Compound, Symmetry, System, Functional, Remark, Result
Ag2BaSe2SnTe2, C2, "substitutional P impurity at the Sn site, defect formation energy minimized over growth conditions", ML-r²SCAN+rVV10 with HSE06 band edges, further charges may be stable, defect formation enthalpy with the Fermi energy at midgap 1.10 eV
potassium hexafluorogermanate, P-3m1, "N interstitial, defect formation energy minimized over growth conditions", ML-r²SCAN with HSE06 band edges, further charges may be stable, defect formation enthalpy with the Fermi energy at midgap 5.15 eV
Cd3Mg2S4Te, Cm, "S vacancy, defect formation energy minimized over growth conditions", ML-r²SCAN with HSE06 band edges, further charges may be stable, defect formation enthalpy with the Fermi energy at midgap 1.58 eV
As3PSi2Zn2, C2, "substitutional Fe impurity at the Zn site, defect formation energy minimized over growth conditions", ML-r²SCAN with HSE06 band edges, further charges may be stable, defect formation enthalpy with the Fermi energy at midgap 1.02 eV
AgCu2PS4, Pmn21, "substitutional N impurity at the S site, defect formation energy minimized over growth conditions", ML-r²SCAN with HSE06 band edges, further charges may be stable, defect formation enthalpy with the Fermi energy at midgap 1.49 eV
CsNaO3Ti, Cmcm, H interstitial, "an ML model of the study of a defect (r²SCAN, against HSE06's band edges)", further charges may be stable, mid-gap defect formation energy in the most favourable chemical-potential limit 0.80 eV
GeO2, Pbcn, "N on O's site, in the growth that favours it most", ML-r²SCAN with HSE06 band edges, further charges may be stable, defect formation enthalpy with the Fermi energy at midgap 2.63 eV
MgSn(BO3)2, R-3, "Al on Mg's site, in the growth that favours it most", ML-r²SCAN with HSE06 band edges, further charges may be stable, defect formation enthalpy with the Fermi energy at midgap 0.03 eV